Estimates for ideal, clean interfaces

Task: estimate the ML-predicted r2SCAN+rVV10 result for Zr(0001) on a tugarinovite-structured MoO2(100) substrate (remark: this method has passed no lab check, and failed one on pairs that react).
Answer: work of separation (WoS) 3.74 J m-2

Task: estimate the ML-predicted r2SCAN+rVV10 result for I41/a SrAu2O4(100) on 4H SiC(10-10).
Answer: work of interfacial separation 4.27 J m-2

Task: estimate the ML-predicted r2SCAN+rVV10 result for P63/mmc Pt2B(10-10) on Fm-3m Ag(111).
Answer: work of interfacial separation 2.44 J m-2

Task: estimate the ML-predicted r2SCAN+rVV10 result for LaGa2(10-11) deposited on CuInSe2(110) (remark: this method failed a lab check: work of separation).
Answer: work of interfacial separation 1.34 J m-2

Task: estimate the ML-predicted r2SCAN+rVV10 result for TiC(100) deposited on HfS2(0001) (remark: this method failed a lab check: work of separation).
Answer: work of interfacial separation 0.57 J m-2

Q: What does ML-predicted r2SCAN+rVV10 give for V3B4(001) deposited on RuO2(100)?
A: The work of interfacial separation is 5.09 J m-2.